Surrogate-model predictions

ML-r²SCAN+rVV10 predicts that a film of NiGe(001) (Pnma) on TeO<sub>3</sub>(01-12) (R-3c) (remark: this method failed a lab check: work of separation) has a work of separation of 2.79 J/m². ML-r²SCAN+rVV10 gives a film of ZrRh<sub>3</sub>(111) (Pm-3m) on KBr(100) (Fm-3m) (remark: this method failed a lab check: work of separation) a work of separation of 0.68 J/m².